ML-r2SCAN+rVV10 predicts that Sr2Bi2Se5 [P-3m1] (remark: without LO-TO splitting) has a top zone-centre optical mode of 196 cm⁻¹. ML-r²SCAN gives ZnGa2TeSe3 [P1] (remark: without LO-TO splitting) a top zone-centre optical mode of 247 cm⁻¹. ML-HSE06 gives monoclinic TbSmS<sub>2</sub>N<sub>2</sub>O<sub>6</sub> [C2] (remark: without LO-TO splitting) a top zone-centre optical mode of 1389 cm⁻¹. ML-r²SCAN gives hexagonal HfO [P-62m] (remark: without LO-TO splitting) a top zone-centre optical mode of 562 cm⁻¹. ML-r²SCAN gives orthorhombic Ca<sub>2</sub>OTe [Cmc2<sub>1</sub>] (remark: without LO-TO splitting) a top zone-centre optical mode of 464 cm⁻¹. ML-r²SCAN predicts that tetragonal Y<sub>4</sub>Mg<sub>3</sub>S<sub>9</sub> [I4<sub>1</sub>/amd] (remark: without LO-TO splitting) has a top zone-centre optical mode of 386 cm⁻¹. ML-r²SCAN predicts that rhombohedral ordered SnTe<sub>0.0625</sub>S<sub>1.9375</sub> [R3m] (remark: without LO-TO splitting) has a top zone-centre optical mode of 346 cm⁻¹. ML-r²SCAN gives monoclinic Ba<sub>2</sub>TaN<sub>3</sub> [C2/c] (remark: without LO-TO splitting) a top zone-centre optical mode of 914 cm⁻¹. ML-r²SCAN predicts that Ag2MoNb2O9 [P-1] (remark: without LO-TO splitting) has a top zone-centre optical mode of 945 cm⁻¹. ML-r²SCAN gives hexagonal Ca<sub>3</sub>FeN<sub>3</sub> [P6<sub>3</sub>/m] (remark: without LO-TO splitting) a top zone-centre optical mode of 710 cm⁻¹. ML-r²SCAN gives orthorhombic Ca<sub>2</sub>TaMoN<sub>5</sub> [Cmc2<sub>1</sub>] (remark: without LO-TO splitting) a top zone-centre optical mode of 939 cm⁻¹. ML-r²SCAN predicts that monoclinic Mg<sub>2</sub>O(SO<sub>4</sub>) [C2/m] (remark: without LO-TO splitting) has a top zone-centre optical mode of 1240 cm⁻¹. ML-r2SCAN+rVV10 gives rhombohedral Ga<sub>2</sub>AlS<sub>4</sub> [R-3m] (remark: without LO-TO splitting) a top zone-centre optical mode of 440 cm⁻¹. ML-r²SCAN gives Ba2Ir3O8 [C2/m] (remark: without LO-TO splitting) a top zone-centre optical mode of 632 cm⁻¹. ML-r2SCAN+rVV10 gives BaCN2 [Pnnm] (remark: without LO-TO splitting) a top zone-centre optical mode of 2077 cm⁻¹. ML-r²SCAN gives monoclinic Np(NO<sub>4</sub>)F [P2<sub>1</sub>/c] (remark: without LO-TO splitting) a top zone-centre optical mode of 1473 cm⁻¹. ML-r2SCAN+U predicts that monoclinic Cu<sub>2</sub>CaBiO<sub>4</sub> [C2/m] (remark: without LO-TO splitting) has a top zone-centre optical mode of 615 cm⁻¹. ML-r2SCAN+rVV10 predicts that Mg2CdS3 [Cc] (remark: without LO-TO splitting) has a top zone-centre optical mode of 356 cm⁻¹. ML-r2SCAN+U predicts that orthorhombic FeSn<sub>2</sub>F<sub>11</sub> [Ibam] (remark: without LO-TO splitting) has a top zone-centre optical mode of 696 cm⁻¹. ML-r²SCAN gives trigonal BaCaAl<sub>4</sub>O<sub>8</sub> [P-31m] (remark: without LO-TO splitting) a top zone-centre optical mode of 939 cm⁻¹. ML-r²SCAN predicts that hexagonal MoP<sub>10</sub>Pt<sub>6</sub>C [P-6] (remark: without LO-TO splitting) has a top zone-centre optical mode of 677 cm⁻¹. ML-r2SCAN+U predicts that LaVTeO6 [Cmcm] (remark: without LO-TO splitting) has a top zone-centre optical mode of 914 cm⁻¹. ML-r2SCANh gives cubic PuCoSb [F-43m] (remark: without LO-TO splitting) a top zone-centre optical mode of 175 cm⁻¹. ML-HSE06 predicts that monoclinic Ba<sub>2</sub>SrCo<sub>2</sub>O<sub>6</sub> [C2/m] (remark: without LO-TO splitting) has a top zone-centre optical mode of 688 cm⁻¹. ML-r2SCANh predicts that trigonal LaSi<sub>3</sub>Ag<sub>2</sub>BiSe<sub>2</sub>O<sub>8</sub> [P3] (remark: without LO-TO splitting) has a top zone-centre optical mode of 1047 cm⁻¹. ML-r²SCAN gives tetragonal Rb<sub>4</sub>Li<sub>2</sub>V<sub>2</sub>Se<sub>7</sub>O [I-42m] (remark: without LO-TO splitting) a top zone-centre optical mode of 700 cm⁻¹. ML-r²SCAN predicts that Cs4CuV5O15Cl [P4] (remark: without LO-TO splitting) has a top zone-centre optical mode of 1041 cm⁻¹. ML-r²SCAN gives tetragonal CuHg<sub>2</sub>AlSe<sub>4</sub> [I-42m] (remark: without LO-TO splitting) a top zone-centre optical mode of 342 cm⁻¹. ML-r2SCAN+rVV10 predicts that tetragonal Ag<sub>2</sub>CdSiTe<sub>4</sub> [I-42m] (remark: without LO-TO splitting) has a top zone-centre optical mode of 349 cm⁻¹. ML-r2SCAN+rVV10 predicts that monoclinic Ba<sub>3</sub>GeAs<sub>2</sub>P [Cm] (remark: without LO-TO splitting) has a top zone-centre optical mode of 337 cm⁻¹. ML-r2SCAN+U+rVV10 gives tetragonal BaCu<sub>2</sub>O<sub>3</sub> [P4<sub>2</sub>/mnm] (remark: without LO-TO splitting) a top zone-centre optical mode of 586 cm⁻¹. ML-r2SCAN+rVV10 predicts that Ba3Al2As4 [C2/c] (remark: without LO-TO splitting) has a top zone-centre optical mode of 345 cm⁻¹.